ML-HSE06 hybrid DFT gives Ba<sub>2</sub>HgTeO<sub>6</sub> (#225) an electronic contribution to the dielectric constant of 4.44.